Machine-learning estimates, not calculations

Formula  System  Method  Hopping barrier for long-range diffusion [eV]
quartz-type GeO2  mobile interstitial Mo in charge state +4  ML-predicted r2SCAN  1.32